Neural-network predictions for known or invented materials (not calculations).

[ML-r2SCAN+rVV10 shifted to the HSE06 gap] BiGaTe3 (bismuth gallium telluride) (P2_1/m, no. 11): long-wavelength refractive-index anisotropy = 0.5
[ML-r2SCAN+rVV10] La4BiS2Ac (P2/m, no. 10): formation energy per atom including spin-orbit coupling = -1.7 eV/atom
[ML-r2SCAN+rVV10 with HSE06 band edges] AlB2-type YSi2(10-11)/cubic ZrO2(111) (remark: this method failed a lab check): hole barrier height = 4.1 eV
[ML-r2SCAN + SOC] Bi2HgF12 (bismuth mercury fluoride) (P-1, no. 2): conduction-band spin-splitting constant α = 0.000 eV Å